Estimated by a model fitted to DFT

Nb3Te(110) with a LaNi2(100) overlayer by ML-predicted r2SCAN+rVV10 => work of interfacial separation 3.67 J m⁻²
TaS2(0001) with a Zr(10-11) overlayer by ML-predicted r2SCAN+rVV10 => work of interfacial separation 3.99 J m⁻²
Ti3SiC2(0001) with a Cu(111) overlayer by ML-predicted r2SCAN+rVV10 => work of interfacial separation 4.22 J m⁻²
Pm-3m Ti3InN(111) on R-3m SnSb2Te4(0001) by ML-predicted r2SCAN+rVV10 (remark: this method failed a lab check: work of separation) => work of interfacial separation 1.76 J m⁻²
Pnma Pt2Ge3(100) on P-3m1 Zr5Te6(10-10) by ML-predicted r2SCAN+rVV10 => work of interfacial separation 1.86 J m⁻²
PdTe(10-10) with a TaSi2(10-10) overlayer by ML-predicted r2SCAN+rVV10 => work of interfacial separation 2.1 J m⁻²
cubic GeTe(111) with a B(10-11) overlayer by ML-predicted r2SCAN+rVV10 => work of interfacial separation 1.9 J m⁻²
Lu(10-10) with a TbHg(100) overlayer by ML-predicted r2SCAN+rVV10 => work of interfacial separation 2.44 J m⁻²
Ag3Sn(001) with a BaPd(111) overlayer by ML-predicted r2SCAN+rVV10 => work of interfacial separation 1.51 J m⁻²
hexagonal GaN(11-20) with a TaO2(100) overlayer by ML-predicted r2SCAN+rVV10 (remark: this method failed a lab check: work of separation) => work of interfacial separation 1.23 J m⁻²
Pm-3m NiAl(110) on Fm-3m LiI(100) by ML-predicted r2SCAN+rVV10 (remark: this method failed a lab check: work of separation) => work of interfacial separation 0.33 J m⁻²
I4/mmm MoSi2(001) on Fm-3m HoTe(100) by ML-predicted r2SCAN+rVV10 => work of interfacial separation 1.7 J m⁻²
NiSb(10-10) with a TiSi2(111) [Fddd] overlayer by ML-predicted r2SCAN+rVV10 => work of interfacial separation 1.77 J m⁻²
K(110) on Sc2O3(110) (bixbyite structure) by ML-predicted r2SCAN+rVV10 (remark: this method failed a lab check: a work of adhesion's change between two substrates) => work of separation (WoS) 0.58 J m⁻²
Pb(001) in contact with TaN-terminated TaN(10−11) (tungsten carbide type) by ML-predicted r2SCAN+rVV10 (remark: this method has passed no lab check, and failed one on pairs that react) => work of separation (WoS) 1.59 J m⁻²
Ho(10-10) with a ZrSi2(021) overlayer by ML-predicted r2SCAN+rVV10 => work of interfacial separation 3.16 J m⁻²
CuPd(110) in contact with cuprite-structured Cu2O(111) by ML-predicted r2SCAN+rVV10 (remark: this method failed a lab check: a work of adhesion's change between two substrates) => work of separation (WoS) 2.17 J m⁻²
Pmmn TaNi3(001) on R3m KBrO3(11-20) by ML-predicted r2SCAN+rVV10 (remark: this method failed a lab check: work of separation) => work of interfacial separation 2.16 J m⁻²
PbSe(100) with a Zr2Ni(110) overlayer by ML-predicted r2SCAN+rVV10 (remark: this method failed a lab check: work of separation) => work of interfacial separation 2.33 J m⁻²
Pbcn V2C(010) on Pm-3m MgPd(111) by ML-predicted r2SCAN+rVV10 => work of interfacial separation 3.25 J m⁻²
MnPt(101) with a CoPt(100) overlayer by ML-predicted r2SCAN+rVV10 => work of interfacial separation 3.95 J m⁻²
PbTe(100) with a LaRh(010) overlayer by ML-predicted r2SCAN+rVV10 (remark: this method failed a lab check: work of separation) => work of interfacial separation 1.33 J m⁻²
Ba2CaWO6(001) with an AgIn5Se8(001) overlayer by ML-predicted r2SCAN+rVV10 => work of interfacial separation 0.64 J m⁻²
cubic ZrO2(111) with a TaNi3(010) overlayer by ML-predicted r2SCAN+rVV10 (remark: this method failed a lab check: work of separation) => work of interfacial separation 2.37 J m⁻²
Fm-3m Ir2P(110) on Fm-3m Na2O(110) by ML-predicted r2SCAN+rVV10 (remark: this method failed a lab check: work of separation) => work of interfacial separation 1.68 J m⁻²
P4/nmm PbClF(001) on P3121 Te(10-10) by ML-predicted r2SCAN+rVV10 => work of interfacial separation 0.22 J m⁻²
Al(110) with a cubic TaN(100) overlayer by ML-predicted r2SCAN+rVV10 => work of interfacial separation 1.6 J m⁻²
Pm-3m BaSnO3(100) on P-3m1 La2O2Se(01-11) by ML-predicted r2SCAN+rVV10 => work of interfacial separation 1.54 J m⁻²
Cmcm ZrSi2(010) on R-3m HgIn(10-14) by ML-predicted r2SCAN+rVV10 => work of interfacial separation 2 J m⁻²
InSb(100) with a Si(111) overlayer by ML-predicted r2SCAN+rVV10 => work of interfacial separation 1.83 J m⁻²
NaHF2(01-12) with a MgGeN2(010) overlayer by ML-predicted r2SCAN+rVV10 => work of interfacial separation 0.9 J m⁻²
F-43m AlSb(100) on Fm-3m AgCl(100) by ML-predicted r2SCAN+rVV10 => work of interfacial separation 1.06 J m⁻²